Surrogate-model predictions

Task: estimate the ML-r²SCAN+rVV10 result for B-terminated W2B(001) (CuAl2 type) covered by Na(110) (remark: this method has passed no lab check, and failed one on pairs that react).
Answer: work of separation 1.6 J/m²

Q: What does ML-r²SCAN+rVV10 give for cubic Laves phase PrPt2(111) deposited on D03 Fe3Si(110)?
A: The work of separation is 3.24 J/m².

Task: estimate the ML-r²SCAN+rVV10 result for tetragonal YSi2(103) deposited on cubic TaN(100).
Answer: work of separation 1.76 J/m²

Q: What does ML-r²SCAN+rVV10 give for bcc Cr(100) deposited on β′-NbRu(101)?
A: The work of separation is 3.67 J/m².